ML estimates for known or invented materials (not simulated directly)

ML-HSE06 + spin-orbit coupling gives In0.25Ga0.75As/InP on GaAs0.4375Sb0.5625(110) a predicted Eg(InP) of 1.3 eV.
ML-HSE06 + spin-orbit coupling predicts that the GaAs1−xPx (x = 0.9375)–AlxGa1−xAs (x = 0.5) heterointerface on a (001) GaAs0.0625P0.9375 substrate has a predicted Eg(Al0.5Ga0.5As) of 1.5 eV.
ML-HSE06 + spin-orbit coupling predicts that the HgSe–InxAl1−xAs (x = 0.8125) heterointerface on a (001) ZnTe substrate has a predicted Eg(In0.8125Al0.1875As) of 0.62 eV.
ML-HSE06 + spin-orbit coupling predicts that the AlxGa1−xN (x = 0.4375)–In0.375Al0.5Ga0.125N heterointerface on a (0001) AlN substrate has a predicted Eg(In0.375Al0.5Ga0.125N) of 2.4 eV.
ML-HSE06 + spin-orbit coupling predicts that the In0.1875Ga0.8125As0.5625P0.4375–In0.1875Al0.6875Ga0.125As heterointerface on a (110) GaSb substrate has a predicted Eg(In0.1875Al0.6875Ga0.125As) of 0.8 eV.
ML-HSE06 + spin-orbit coupling predicts that the In0.5625Al0.125Ga0.3125As–In0.9375Al0.0625As0.3125P0.6875 heterointerface on a (001) In0.375Al0.625As substrate has a predicted Eg(In0.9375Al0.0625As0.3125P0.6875) of 1.2 eV.
ML-HSE06 + spin-orbit coupling predicts that ZnS0.0625Se0.9375/Hg0.125Zn0.875S0.125Se0.875 on GaAs(001) has a predicted Eg(Hg0.125Zn0.875S0.125Se0.875) of 1.9 eV.
ML-HSE06 + spin-orbit coupling gives the InxGa1−xAs (x = 0.9375)–In0.125Al0.5625Ga0.3125Sb0.625P0.375 heterointerface on a (001) MgS0.5Se0.5 substrate a predicted Eg(In0.125Al0.5625Ga0.3125Sb0.625P0.375) of 1.3 eV.
ML-HSE06 + spin-orbit coupling predicts that Hg0.1875Cd0.8125Se/MgSe on In0.3125Al0.6875As(110) has a predicted Eg(MgSe) of 3.5 eV.
ML-HSE06 + spin-orbit coupling gives the ZnS–AlxGa1−xAs (x = 0.1875) heterointerface on a (110) GaAs substrate a predicted Eg(Al0.1875Ga0.8125As) of 1.6 eV.
ML-HSE06 + spin-orbit coupling predicts that the In0.1875Al0.25Ga0.5625As–GaAs1−xPx (x = 0.1875) heterointerface on a (110) Ge substrate has a predicted Eg(GaAs0.8125P0.1875) of 1.4 eV.
ML-HSE06 + spin-orbit coupling gives the ZnSe1−xTex (x = 0.3125)–MgS1−xSex (x = 0.8125) heterointerface on a (110) InP substrate a predicted Eg(MgS0.1875Se0.8125) of 3.6 eV.